Estimated by a model fitted to DFT

compound & method & remark & work of separation per unit area [J m⁻²] \\
\hline
cubic ZnTe (100) covered by tetragonal Gd₂BiO₂ (001) & estimated r2SCAN+rVV10 & this method failed a lab check: work of separation & 1.9 \\